ML estimates for real and hypothetical materials

Formula, Symmetry, Functional, Electrical resistivity times electron MFP [×10⁻¹⁶ Ω m²]
tetragonal BaYSc, P4/nmm, ML-r2SCAN meta-GGA, 39
La3Rh2Au2Ge4, Immm, ML-r2SCAN meta-GGA, 20
hexagonal Y2Ir9N6, P6/mmm, ML-r2SCAN meta-GGA, 16
orthorhombic ScIr2Si2, Cmmm, ML-r2SCAN meta-GGA, 14